These calculated values have been blurred a little, so none is exact

- polar orthorhombic HfO2, Y at a site normally held by Hf and substitutional Zr on the Hf site on neighbouring sites: approximate HSE06 binding energy (positive if they attract) (Fermi level at mid-gap) -0.02 eV